Estimates, from a fitted model

For each compound: ML-estimated total thermal conductivity [W/(m K)]; ML-estimated point of fusion [K]; ML-estimated linear thermal expansion coefficient [10⁻⁶/K]; ML-estimated Debye temperature θ_D [K]; ML-estimated highest phonon frequency [cm⁻¹]
KSbTe2 is 0.80, 913, 25.5, 163, 160
LaCr0.88V0.12Pd3 is 6.0, 1371, 12.2, 215, 240
NaYSnO4 is 3.56, 1946, 11.2, 473, 670
Ru2Sb0.27Si0.73Zn is 23.8, 1734, 10.0, 385, 380
Se10Sn4Zr3 is 1.03, 1243, 11.9, 194, 240
B0.02O0.86P1.98 is 8.4, 751, 16.6, 291, 940
Yb2ZnSe4 (#227) is 1.66, 1562, 9.6, 209, 230
Na2Ge8O17 is 3.63, 1406, 8.3, 429, 980
Pr3TeBO9 is 1.63, 1817, 10.2, 392, 1100
Mn6AsSe5Br is 1.51, 1341, 13.4, 221, 280
Sr4NiO6 is 2.10, 1894, 13.2, 406, 560
YbFe3Ag4S8 is 1.35, 1183, 9.3, 219, 360
Cu0.88Ag0.1PrPd0.08Te1.92 is 0.84, 1425, 15.2, 210, 180
Sr2NiB2O6 is 3.15, 1716, 13.1, 480, 1300
AlAgBi is 5.8, 781, 16.5, 167, 250
Ba2SrAs2 is 1.29, 1545, 16.3, 181, 150
Ce3CoCrS7 is 1.30, 1653, 12.7, 288, 370
Al0.93B0.07N is 19.2, 2304, 4.6, 949, 870
Rh2F3 is 14.0, 1079, 12.5, 296, 490
KGdSe2O8 is 2.27, 1070, 19.3, 291, 910
Bi3Hg3Cl4O4 is 0.69, 827, 22.0, 166, 540
NbVP is 21.7, 2339, 8.3, 506, 450
NaTb4DyS8 is 1.09, 1802, 12.5, 277, 350
KPr0.94Sm0.06S2O8 is 1.87, 1154, 18.2, 363, 1200
LiBiTe2 is 0.70, 1005, 23.8, 175, 200
Tl9CrSe6 is 0.394, 781, 20.5, 111, 210
Mg0.1Cd0.9O (#216) is 6.0, 1567, 6.8, 289, 520
Si3N3.339Cl0.371O0.22 is 17.4, 2002, 4.1, 804, 1100
Ca6Ce2Te9Cl2O29 is 1.45, 1353, 13.4, 327, 790
In2Ru is 4.33, 1379, 12.9, 315, 230
Gd3AlO6 is 3.06, 2387, 9.2, 419, 730
Sr5Nb2Sb2O15 is 1.49, 2034, 9.3, 456, 850